At the ML-r2SCAN with HSE06 band edges level, the ScGe/InGaAs2(001) interface (remark: this method failed a lab check) shows an electron barrier of -0.28 eV.
At the ML-r2SCAN with HSE06 band edges level, the Zr3Cu4Si2/β-Ga2O3(001) interface (remark: this method failed a lab check) shows an electron barrier of 0.00 eV.
At the ML-r2SCAN with HSE06 band edges level, MgGa2 on Si(001), with segregated Te (remark: this method failed a lab check) shows an electron barrier of 0.31 eV.
According to ML-r2SCAN with HSE06 band edges, the ZrPt3/3C-SiC(100) interface (remark: this method failed a lab check) has an electron barrier of 0.70 eV.
According to ML-r2SCAN with HSE06 band edges, the Sc3RuC4/4H-SiC(000-1) interface (remark: this method failed a lab check) has an electron barrier of 1.11 eV.
According to ML-r2SCAN with HSE06 band edges, ZrGa2 on InGaP2(001) (remark: this method failed a lab check) has an electron barrier of 0.73 eV.
According to ML-r2SCAN with HSE06 band edges, the Mo/4H-SiC(0001) interface (remark: this method failed a lab check) has an electron barrier of 1.14 eV.
According to ML-r2SCAN with HSE06 band edges, Pt3Si on diamond(110) (remark: this method failed a lab check) has an electron barrier of 4.28 eV.
According to ML-r2SCAN with HSE06 band edges, the LuB2/Si(110) interface (remark: this method failed a lab check) has an electron barrier of 0.49 eV.
According to ML-r2SCAN with HSE06 band edges, the LaIr5/AlGaAs2(110) interface (remark: this method failed a lab check) has an electron barrier of 0.83 eV.
At the ML-r2SCAN with HSE06 band edges level, the Zr3Ga2/4H-SiC(0001) interface (remark: this method failed a lab check) shows an electron barrier of 0.91 eV.
According to ML-r2SCAN with HSE06 band edges, CaSn3 on Si(110), with segregated La (remark: this method failed a lab check) has an electron barrier of 0.63 eV.